Estimates for ideal, clean interfaces

Task: estimate the ML-estimated r2SCAN+rVV10 result for the La10Si8O3(10-10) (P6/mmm)/InBi(102) (P4/nmm) interface.
Answer: ideal work of separation 1.66 J/m2